A fitted model's guesses for possibly hypothetical materials (not first-principles results)

ML-DFT (r2SCAN) gives Sn3La2Sr (space group P4/mmm, no. 123) a shear modulus G of 23.0 GPa.